# Learned estimates of DFT results for possibly hypothetical materials

Ta2GaSe7 glass by ML-DFT-HSE06 (remark: a learned potential made the glass) => estimated E_gap (excl. tail states) 2.11 eV
Se-Te-Ge glass (32 at.% Te and 6 at.% Ge, balance Se) by ML-r2SCAN+D3 (remark: a learned potential made the glass) => estimated E_gap (excl. tail states) 1.22 eV
SiLaSrON glass (19.9 at.% Si, 17.9 at.% La, 2 at.% Sr, 43.4 at.% O and 16.9 at.% N) by ML-DFT-HSE06 (remark: a learned potential made the glass) => estimated band gap including tail states 4.21 eV
Ga-Ta-O glass (cation ratio Ga:Ta = 76:24) by ML-DFT-r2SCAN (remark: a learned potential made the glass) => estimated band gap including tail states 3.59 eV